Estimated by a model fitted to DFT

Within surrogate hybrid DFT (HSE06), a complex of Cd on the Hf site and interstitial vanadium in baddeleyite-type HfO$_2$ is found to have a binding energy (positive if they attract) (Fermi level at mid-gap) of 1.9 eV.

Cl at a site normally held by S paired with O on the S sublattice at nearest-neighbour distance in molybdenite (MoS2) [P63/mmc] was studied in ML-predicted HSE06, where its binding energy for all-neutral constituents equals 0.17 eV.

Within ML-predicted HSE06, a nearest-neighbor pair of an iron atom at an interstitial site and substitutional fluorine on the carbon sublattice in diamond is found to have a defect-pair binding energy for F_C(-1) + Fe_i(+1) → F_C–Fe_i(0) of 5.65 eV.

The Mg_In-Fe_i pair in c-In2O3 was studied in surrogate HSE06, where its charge-conserving binding energy for Mg_In(-1) + Fe_i(+3) → Mg_In–Fe_i(+2) equals 1.92 eV.

N on Si's site next to interstitial Be in β-Si3N4 [P63/m] was studied in ML-HSE06, where its binding energy (positive if they attract) (between neutral defects) equals 5.83 eV.

Lanthanum on the hafnium site next to a rhenium atom occupying a zirconium site in Hf0.5Zr0.5O2 in hafnia's polar orthorhombic form, with Hf and Zr in alternate (001) planes was studied in surrogate HSE06, where its binding energy (positive if they attract) (between neutral defects) equals 3.24 eV.

Within estimated HSE06, the Be_i-Fe_i pair in SiGe, ordered as zinc blende (the real alloy is random) is found to have a binding energy for E_F pinned at the conduction band's bottom of 0.45 eV.

Within ML-HSE06, a complex of Al substituting for Zn and Ca in place of one Zn atom in cubic ZnSe is found to have a charge-conserving binding energy for Al_Zn(+1) + Ca_Zn(0) → Al_Zn–Ca_Zn(+1) of 0.09 eV.

The Ga_O-Zr_Mg pair in rock-salt MgO was studied in estimated HSE06, where its binding energy of the complex formed via Ga_O(+1) + Zr_Mg(+2) → Ga_O–Zr_Mg(+3) equals -0.28 eV.

Within estimated HSE06, Nb on Si's site next to P on Si's site in α-quartz SiO2 is found to have a binding energy for Nb_Si(-1) + P_Si(+1) → Nb_Si–P_Si(0) of 1.95 eV.

Within ML-HSE06, substitutional Cu on the Al site adjacent to the Ni interstitial in α-Al2O3 is found to have a fixed-charge binding energy (q = -2) of 0.8 eV.

Within ML-HSE06, a nearest-neighbor pair of a Fe atom at an interstitial site and Sc at a Ga site in alpha-GaN is found to have a binding energy (positive if they attract) (Sc_Ga(0) + Fe_i(+3) → Sc_Ga–Fe_i(+3)) of 0.22 eV.